Estimates, from a fitted model

Columns: ML-estimated band gap [eV]; ML-estimated ΔH_f [eV per atom]; ML-estimated thermal conductivity κ [W/(m K)]
SrCaP2S7 (Immm, orthorhombic): 3.26, -1.2, 1.03
Zn3LiBaAs3: 0.74, -0.68, 1.78
Ge0.9Si0.1Te: 0.69, -0.20, 1.31
GeSSe (P-3m1, trigonal): 2.33, -0.40, 3.92
EuZnSeF: 2.08, -2.4, 1.98
C8H4BrFeLi2O: 2.47, -0.24, 2.51
CaMgSnTe4: 0.87, -0.9, 0.79
NaGaGeSe4: 2.46, -0.73, 1.20